| compound | method | ΔG_seg (bulk → GB) [eV] |
|---|---|---|
| Re in Cu at 450 K | ML-DFT-r2SCAN | -0.27 |
| Rh with H in solid solution (900 K) | ML-DFT-r2SCAN | -0.36 |
| Rh with Sn in solid solution (650 K) | ML-DFT-r2SCAN | -0.54 |
| Al with P in solid solution (500 K) | ML-DFT-r2SCAN | -0.60 |